These calculated values have been blurred a little, so none is exact.

With approximate HSE06, the trap depth Ec − Et (0/-1) for the H-vacancy pair (H_i–V_Ga) in zinc blende gallium monoarsenide (remark: v_Ga–H_i can rearrange into a lower defect) is 1.06 eV.
The predicted trap depth Ec − Et (+2/+1) for the Ti-O pair (Ti_Si–O_C) in 4H-carborundum, using approximate HSE06, is about 1.68 eV.
Checked the approximate HSE06 trap depth Ec − Et (+2/+1) for interstitial vanadium (V, which isn't a vacancy) in diamond cubic Si (Fd-3m) and got 0.6 eV.
Approximate HSE06 trap depth Ec − Et (+2/+1) for the O-Hf pair (O_i–Hf_Ga) in beta-gallia (C2/m): about 3.52 eV.
